Estimated by a model fitted to DFT

silicon-I, Co–P defect pair (Co_i–P_Si)
functional: ML-HSE06
binding energy Eb (P_Si• + Co_i× + e⁻ ⇌ (P_Si–Co_i)×, isolated defects minus complex): 0.24 eV

zinc-blende SiGe, vacancy–Cu defect pair (V_Si–Cu_Si), chemically ordered alloy
functional: estimated HSE06
binding energy Eb (Cu_Si′ + V_Si′ ⇌ (Cu_Si–V_Si)′′, isolated defects minus complex): 0.45 eV

h-boron nitride, B–Ta defect pair (B_i–Ta_B)
functional: estimated HSE06
binding energy Eb (Ta_B× + B_i× ⇌ (Ta_B–B_i)×, isolated defects minus complex): 3.55 eV

zinc-blende ZnSe [F-43m], B on Zn's site next to Cl on Se's site
functional: ML-predicted HSE06
binding energy Eb (B_Zn• + Cl_Se• ⇌ (B_Zn–Cl_Se)••, isolated defects minus complex): -0.32 eV

alpha-quartz silica, Cu–B defect pair (Cu_i–B_Si)
functional: ML-HSE06
binding energy Eb (B_Si× + Cu_i• ⇌ (B_Si–Cu_i)•, isolated defects minus complex): 2.52 eV

CuAu-I ordered InGaAs2 [P-4m2], O on As's site next to Sn on In's site, an ordered alloy
functional: ML-HSE06
remark: shallow levels aren't counted
(2+/0) charge transition level above the VBM: 0.31 eV

θ-alumina, V_Al-mediated Sb_Al diffusion, q = -3
functional: estimated r2SCAN
migration barrier: 2.84 eV

zircon-type hafnium silicate, vacancy–Sb defect pair (V_Si–Sb_Hf)
functional: ML-HSE06
binding energy Eb (neutral pair from neutral constituents, isolated defects minus complex): 3.47 eV

zinc-blende GaP [F-43m], Ca on Ga's site next to Mg on Ga's site
functional: estimated HSE06
remark: shallow levels aren't counted
(-/2-) charge transition level above the VBM: 0.39 eV

tetragonal SrTiO3 [I4/mcm], Ni on Sr's site next to P on Ti's site
functional: surrogate HSE06
binding energy Eb (Fermi level in the middle of the gap, isolated defects minus complex): 0.16 eV

wurtzite gallium nitride [P63mc], Ta–F defect pair (Ta_Ga–F_N)
functional: ML-HSE06
binding energy Eb (F_N× + Ta_Ga•• ⇌ (F_N–Ta_Ga)••, isolated defects minus complex): 0.71 eV

beta-gallium oxide, Mo–Cl defect pair (Mo_Ga–Cl_O)
functional: estimated HSE06
binding energy Eb (Cl_O• + Mo_Ga× ⇌ (Cl_O–Mo_Ga)•, isolated defects minus complex): 0.02 eV

hexagonal lanthanum oxide, Na–Hf defect pair (Na_i–Hf_La)
functional: ML-HSE06
binding energy Eb (Hf_La• + Na_i• ⇌ (Hf_La–Na_i)••, isolated defects minus complex): 0.28 eV

2H-WSe2 [P63/mmc], Ag on W's site next to Nb on W's site
functional: ML-estimated HSE06
binding energy Eb (Ag_W′ + Nb_W′ ⇌ (Ag_W–Nb_W)′′, isolated defects minus complex): -0.24 eV

4H-SiC, complex formed by a manganese-on-carbon substitution and a nitrogen-on-carbon substitution
functional: ML-predicted HSE06
remark: shallow levels aren't counted
(3+/2+) charge transition level above the VBM: 0.11 eV

wurtzite beryllium oxide [P63mc], Te–Ta defect pair (Te_O–Ta_Be)
functional: surrogate HSE06
remark: shallow levels aren't counted
(0/-) charge transition level below the CBM: 2.22 eV

bulk 2H-molybdenum disulfide, H_i migration, q = +1
functional: ML-estimated HSE06
migration barrier: 0.58 eV

fcc iridium, V_Ir-mediated Ga_Ir diffusion
functional: ML-r2SCAN
migration barrier: 2.31 eV

orthorhombic nickel monosilicide, V_Si-mediated Pt_Si diffusion
functional: ML-estimated r2SCAN
migration barrier: 1.84 eV

wurtzite aluminum nitride, Mn–I defect pair (Mn_Al–I_N)
functional: surrogate HSE06
remark: shallow levels aren't counted
(+/0) charge transition level above the VBM: 4.71 eV

wurtzite zinc oxide [P63mc], Li–Ta defect pair (Li_i–Ta_Zn)
functional: ML-HSE06
remark: shallow levels aren't counted
(3+/2+) charge transition level above the VBM: 1.72 eV

zinc-blende gallium arsenide, Cr_i migration, q = 0
functional: surrogate r2SCAN
migration barrier: 0.59 eV

fluorite-type cobalt disilicide, V_Si-mediated O_Si diffusion
functional: ML-estimated r2SCAN
migration barrier: 1.88 eV

tetragonal zirconia, Pd_i migration, q = 0
functional: ML-predicted r2SCAN
migration barrier: 1.41 eV

cuprite cuprous oxide, Sb_i migration, q = +5
functional: ML-predicted r2SCAN
migration barrier: 1.48 eV

ZnTe [F-43m], Hf migration by the interstitial mechanism, zinc-blende, charge +2
functional: estimated r2SCAN
migration barrier: 1.5 eV

diamond-cubic Ge [Fd-3m], In on Ge's site next to interstitial Be
functional: ML-predicted HSE06
binding energy Eb (Fermi level at the valence band maximum, isolated defects minus complex): 0.86 eV

diamond (carbon), Cr–S defect pair (Cr_i–S_C)
functional: ML-HSE06
binding energy Eb (Fermi level in the middle of the gap, isolated defects minus complex): 1.38 eV

InGaZnO4 [P2/m], interstitial F next to interstitial vanadium (V, which isn't a vacancy), an ordered alloy
functional: surrogate HSE06
remark: shallow levels aren't counted
(+/0) charge transition level below the CBM: 0.16 eV

romarchite (tin monoxide), vacancy–Te defect pair (V_Sn–Te_O)
functional: ML-predicted HSE06
binding energy Eb (neutral pair from neutral constituents, isolated defects minus complex): 2.03 eV

β-silicon nitride, K–vacancy defect pair (K_i–V_Si)
functional: ML-HSE06
binding energy Eb (Fermi level in the middle of the gap, isolated defects minus complex): 4.06 eV

calcium fluoride [Fm-3m], Cr–Ti defect pair (Cr_i–Ti_Ca)
functional: ML-predicted HSE06
remark: shallow levels aren't counted
(3+/2+) charge transition level above the VBM: 3.7 eV